ML estimates for real and hypothetical materials (not first-principles results):

monoclinic LiCaYSe₃ [C2], hydrogen interstitial defect (Hᵢ) / ML-HSE06 (remark: further charges may be stable) / transition level ε(1+/0) measured from the VBM: 1.79 eV
monoclinic SrHfGa₄O₉ [Pm], substitutional lanthanum on the strontium site (La_Sr) / ML-HSE06 (remark: further charges may be stable) / transition level ε(1+/0) measured from the VBM: 4.82 eV
wurtzite-stannite Cu₂HgSiS₄, substitutional cobalt on the silicon site (Co_Si) / ML-r²SCAN with HSE06 band edges (remark: further charges may be stable) / transition level ε(1+/0) measured from the VBM: 0.35 eV
MgInO2 [Pmmn], Mo on In's site / ML-HSE06 (remark: further charges may be stable) / transition level ε(1+/0) measured from the VBM: 1.09 eV